Output of a DFT surrogate for possibly hypothetical materials.

* PrP₅O₁₄ (P2₁/c), C substitutional on P: ML-DD-RSH-CAM (remark: further charges may be stable; 4f levels left out) transition level ε(0/-) measured from the VBM 4.30 eV
* KZnF₃ (potassium trifluorozincate) (Pm-3m), Mo substitutional on K: ML-r2SCAN with HSE06 band edges (remark: further charges may be stable) transition level ε(0/-) measured from the VBM 5.93 eV
* MgSO4·H2O (C2/c), Li on Mg's site: ML-HSE06 (remark: further charges may be stable) transition level ε(0/-) measured from the VBM 0.86 eV
* beryllium telluride (BeTe₂) (I4₁22), Be vacancy defect: ML-r2SCAN with HSE06 band edges (remark: further charges may be stable) transition level ε(0/-) measured from the VBM 0.17 eV
* NaAu(IO₃)₄ (P1), N substitutional on O: ML-HSE06 (remark: further charges may be stable) transition level ε(0/-) measured from the VBM 2.23 eV
* La₂Si₂O₇ (lanthanum disilicate) (C2/m), N substitutional on O: ML-r2SCAN with HSE06 band edges (remark: further charges may be stable) transition level ε(0/-) measured from the VBM 2.46 eV
* SrZn2MoN4 (P6522), N vacancy: ML-DD-RSH-CAM (remark: further charges may be stable) transition level ε(0/-) measured from the VBM 2.80 eV
* CaSiO₃ (calcium metasilicate) (P-1), Fe substitutional on O: ML-HSE06 (remark: further charges may be stable) transition level ε(0/-) measured from the VBM 4.79 eV
* Cu₂WS₄ (copper tungsten sulfide) (I-42m), native W interstitial: ML-HSE06 (remark: further charges may be stable) transition level ε(0/-) measured from the VBM 2.04 eV
* AlAs (aluminum arsenide) (F-43m), As vacancy defect: ML-HSE06 (remark: further charges may be stable) transition level ε(0/-) measured from the VBM 1.48 eV
* NaZnPO4 (P21/c), N on O's site: ML-HSE06 (remark: further charges may be stable) transition level ε(0/-) measured from the VBM 2.93 eV
* CuSi₂P₃ (Cc), C substitutional on P: ML-HSE06 (remark: further charges may be stable) transition level ε(0/-) measured from the VBM 0.05 eV
* Ca₅B₂Se₆ (Pbam), Se vacancy defect: ML-DD-RSH-CAM (remark: further charges may be stable) transition level ε(0/-) measured from the VBM 2.65 eV
* RbLuGeS₃ (P2₁/m), Rb on the Ge site: ML-r2SCAN with HSE06 band edges (remark: further charges may be stable) transition level ε(0/-) measured from the VBM 0.31 eV
* AlICl₆ (P2₁), S substitutional on Cl: ML-HSE06 (remark: further charges may be stable) transition level ε(0/-) measured from the VBM 1.78 eV
* Ag₂Bi₂Pd₂Se₃S₃ (Cc), Li substitutional on Bi: ML-r2SCAN with HSE06 band edges (remark: further charges may be stable) transition level ε(0/-) measured from the VBM 0.04 eV
* AgTl3C2Se2 (P-4m2), Al on C's site: ML-r2SCAN+rVV10 with HSE06 band edges (remark: further charges may be stable) transition level ε(0/-) measured from the VBM 0.18 eV
* TiS₂ (titanium(IV) sulfide) (R-3m), Cu substitutional on Ti: ML-HSE06 (remark: further charges may be stable) transition level ε(0/-) measured from the VBM 0.17 eV
* Tl9Ga2Zn4O14 (C2/m), Zn on Tl's site: ML-r2SCAN with HSE06 band edges (remark: further charges may be stable) transition level ε(0/-) measured from the VBM 0.98 eV
* monoclinic Ba₂BiSbO₆, Sn substitutional on Sb: ML-r2SCAN with HSE06 band edges (remark: further charges may be stable) transition level ε(0/-) measured from the VBM 0.23 eV
* rubidium yttrium arsenide (Rb₃Y₃As₈) (P-1), Ge substitutional on As: ML-DD-RSH-CAM (remark: further charges may be stable) transition level ε(0/-) measured from the VBM 0.58 eV
* magnesium zinc oxide (Mg₃₁ZnO₃₂) (Pm-3m), Zn on the O site: ML-HSE06 (remark: further charges may be stable) transition level ε(0/-) measured from the VBM 5.14 eV
* lanthanum vanadium oxide (La₃VO₇) (P6₃), native O interstitial: ML-r2SCAN with HSE06 band edges (remark: further charges may be stable) transition level ε(0/-) measured from the VBM 1.87 eV
* Y₂Ge₂O₇ (yttrium pyrogermanate) (Fd-3m), Zn substitutional on Y: ML-r2SCAN with HSE06 band edges (remark: further charges may be stable) transition level ε(0/-) measured from the VBM 1.29 eV